Values estimated by a neural network for materials that may not exist (not first-principles results)

CaPtF6(11-20)/rhombohedral Al2O3(01-12) stack; ML-r2SCAN+rVV10 (remark: this method failed a lab check); work of separation W_sep: 1.09 J/m^2
amorphous Al78Sc14Ta8 oxide; ML-r2SCAN with HSE06's shift (remark: a learned potential made the glass; this method failed a lab check); predicted band gap energy by the Tauc method: 5.46 eV
bismuth telluride Bi2Te3 (space group R-3m), Ni in an interstitial position, in the growth limit that most favours this defect; ML-r2SCAN+rVV10 with HSE06 band edges (remark: further charges may be stable); formation energy with the Fermi level at midgap: 1.04 eV
ZrO2/Sc2O3/TiO2-doped HfO2 glass (12.9 mol% ZrO2, 7.5 mol% Sc2O3 and 3.2 mol% TiO2); ML-r2SCAN+rVV10 (remark: a learned potential made the glass); energy of formation from the elements: -3.74 eV atom⁻¹
monoclinic MoO2(100)/tetragonal YSi2(001) stack; ML-r2SCAN+rVV10 (remark: this method failed a lab check); work of separation W_sep: 1.79 J/m^2
Ba4GdSbO8 (space group Cmmm); ML-r2SCAN; E_f: -2.88 eV atom⁻¹
CAsOF7 (space group P2_1/c); ML-PBEsol; E_f: -1.87 eV atom⁻¹
RuRe gate on SiO2; ML-r2SCAN (remark: a learned potential made the glass; this method failed a lab check); WF_eff: 4.28 eV
thallium tin antimonide TlSn2Sb (space group I-42d), (1 1 0)-oriented surface; ML-r2SCAN; WF: 4.16 eV
Sr(OH)At (space group Pnma); ML-r2SCAN; average electron effective mass: 0.29 m_e
Ca6Co4Si3Sn3 (space group Cm); ML-r2SCAN; plasma energy: 1.91 eV
hafnium aluminum carbide Hf4AlC2 (space group P6_3/mmc), (10-10)-oriented surface; ML-r2SCAN+rVV10; WF: 3.76 eV
La-Ag-Al compound LaAg2Al (space group R-3m); ML-r2SCAN; shear modulus of elasticity: 24.1 GPa
CdTe/Cd0.6875Mg0.3125Se0.1875Te0.8125 interface, strained to CdTe (001); ML-HSE06+SOC (remark: this method failed a lab check); conduction band lineup (Cd0.6875Mg0.3125Se0.1875Te0.8125 measured from CdTe): 0.10 eV
Dy2Cu2Sn (space group P4/mbm); ML-r2SCAN; plasma energy: 3.83 eV
niobium indium carbide Nb2InC (space group R3m); ML-r2SCAN; shear modulus of elasticity: 101 GPa